Machine-learning estimates, not calculations

monoclinic HfO2, 1NN complex of one Fe atom in an interstitial position with a single S atom replacing O | ML-predicted HSE06 | binding energy of the pair in charge state +4: -0.22 eV